SiO2/HfO2 (amorphous, oxide dipole layer with Pa/Zr = 75/25) by ML-r2SCAN (remark: a learned potential made the glass; this method failed a lab check; the HfO2 is largely crystalline) → Vth change -0.163 V
interface of Mg0.25Cd0.75Se with Hg0.0625Zn0.375Mg0.5625Se0.8125Te0.1875, pseudomorphic on ZnTe(001) by ML-HSE06 + SOC (remark: this method failed a lab check) → CBO (second layer relative to the first layer) 0.54 eV
Er2Mg11Si (space group P4/nmm) by ML-r2SCAN → shear elastic modulus 24.0 GPa
Mg4Sc3Mn4S12 (space group C2/m), Mg and Mn on each other's sites, charge: 0 by ML-r2SCAN → energy cost of swapping two nearby atoms -0.17 eV
CuDySr2 (space group P4/nmm) by ML-r2SCAN → bare plasma frequency ωpl 2.84 eV
glassy magnesium zirconium oxynitride (Zr/(Mg+Zr) = 0.32, N/(N+O) = 0.41) by ML-r²SCAN+rVV10 (remark: a learned potential made the glass) → density (d) 3.93 g/cm3
CoSn4 (space group I41/acd) by ML-r2SCAN → bare plasma frequency ωpl 3.63 eV
In0.3125Al0.6875As/Al0.0625Ga0.9375As0.5Sb0.5 on InP(001) by ML-HSE06 + SOC (remark: this method failed a lab check) → CBO (second layer relative to the first layer) -0.23 eV
Ca2O6PbZr (space group R3), T = 300 K by ML-r2SCAN → κ_lat without phonon-isotope scattering 5.9 W m⁻¹ K⁻¹
Al15Cr12O48Rh5 (space group R-3), T = 300 K by ML-r²SCAN+U → κ_lat without phonon-isotope scattering 22.9 W m⁻¹ K⁻¹
Hf6Ru3S20Si (space group P2/c) by ML-HSE06 → estimated band gap 1.01 eV
a-Fe0.7Si0.16P0.14 by ML-r2SCAN (remark: a learned potential made the glass) → formation energy E_f -0.14 eV/atom
ScRh on AlGaN2(10-10) by ML-r2SCAN → areal energy density of the interface 0.30 J/m²
Fd-3m MgAl2O4(111) on I4/mcm Ba3SiO5(001) by ML-r²SCAN+rVV10 (remark: this method failed a lab check) → interfacial work of separation 2.67 J/m²
GaTiZr(01-18) surface (space group R3m) by ML-r2SCAN → WF 3.95 eV
La2SSe2(0001) surface (space group R-3m), from the bulk band edges by ML-HSE06 → ionization potential 6.86 eV
ScNiAl2 (space group Cmcm) by ML-r2SCAN → electron-phonon resistivity at 300 K 17.0 micro-ohm cm
Ba2CaO3(1 0 3) surface (space group Immm) by ML-r²SCAN+rVV10 → ionization potential 3.26 eV
cobalt(0001)/diplatinum silicide (112) by ML-r²SCAN+rVV10 (remark: this method failed a lab check) → interfacial work of separation 3.60 J/m²
P2RaSi2 (space group P42mc), P_{Ra} by ML-HSE06 (remark: further charges may be stable) → ε(+1/0) − Ev 0.57 eV
glassy Zr0.45Hf0.34Y0.21O1.9 by ML-r2SCAN (remark: a learned potential made the glass) → static dielectric constant ε0 21.5
In7La3 (space group Cmmm), neutral v_{La}, La-rich limit by ML-r2SCAN → formation energy E_f 2.68 eV
Zn2TeSe (space group I-42d), at 300 K by ML-r²SCAN+rVV10 → κ_lat without phonon-isotope scattering 13.0 W m⁻¹ K⁻¹
film of ruthenium aluminide (110) [Pm-3m] on CaGeN2(110) [I-42d] by ML-r²SCAN+rVV10 (remark: this method failed a lab check) → interfacial work of separation 2.26 J/m²